compound, space group, method, remark, highest optical phonon frequency at Γ [cm-1]
MgCoFeO4, P4122, ML-r2SCAN+U, without LO-TO splitting, 688
DyK3As2S8, C2/c, ML-r2SCAN+rVV10, without LO-TO splitting, 462
AuPt3Cd2Sr3, I4_1/amd, ML-r²SCAN, without LO-TO splitting, 168
apatite-type V3Sr5O12F, -, ML-r²SCAN, without LO-TO splitting, 912
Re2LuSr4O12, R-3m, ML-r²SCAN, without LO-TO splitting, 860
SrHfMg6Ge21O51, P-4b2, ML-r2SCANh, without LO-TO splitting, 897
CaAu2O4, I41/a, ML-r²SCAN, without LO-TO splitting, 638
YPd2Au, P4/nmm, ML-r²SCAN, without LO-TO splitting, 188
C2H6N4O, P2_1/c, ML-r²SCAN, without LO-TO splitting, 3529
Mg3Sb4S9, C2/m, ML-r2SCAN+rVV10, without LO-TO splitting, 360
Be3NbO6, P1, ML-r²SCAN, without LO-TO splitting, 1036
Ni3Ge, Pmmn, ML-r²SCAN, without LO-TO splitting, 282
BiIn4Mg3O3F11, Cc, ML-r2SCAN+rVV10, without LO-TO splitting, 620
LiGdSe2, P2_1/c, ML-r²SCAN, without LO-TO splitting, 320
SnAg2Te2Se, Cmc2_1, ML-r2SCAN+rVV10, without LO-TO splitting, 210
AuCu3S4, P-43m, ML-HSE06, without LO-TO splitting, 356
HfSb2, P6222, ML-r²SCAN, without LO-TO splitting, 177
W2CuKO4, C2/m, ML-PBEsol+U, without LO-TO splitting, 715
ThCaP2, I4_1/amd, ML-r2SCAN+rVV10, without LO-TO splitting, 280
Hf5Ce2Ge3S5, R-3m, ML-r²SCAN, without LO-TO splitting, 323
Ba3Bi2O5F2, I4/mmm, ML-r²SCAN, without LO-TO splitting, 561
Co4LaB, P6/mmm, ML-r²SCAN, without LO-TO splitting, 576
Sr2KSi4O10F, P2_1/c, ML-r²SCAN, without LO-TO splitting, 1156
AgCsF6, R-3, ML-r²SCAN, without LO-TO splitting, 599
Ga2CuSi2N5, Cc, ML-r²SCAN, without LO-TO splitting, 941
Mg4Cd13Te3S14, Cmcm, ML-r²SCAN, without LO-TO splitting, 360
AlScCa2O6, P6/mmm, ML-r²SCAN, without LO-TO splitting, 901
Ra3MgTaNbO9, P3m1, ML-r²SCAN, without LO-TO splitting, 793
SrAg2GeS4, P1, ML-r²SCAN, without LO-TO splitting, 400
MgGa2GeO6, P2_1/c, ML-r2SCAN+U, without LO-TO splitting, 793
Ni7La24LiSe32, P2_1, ML-r²SCAN, without LO-TO splitting, 242
Ba6O5Se, C2/m, ML-r²SCAN, without LO-TO splitting, 340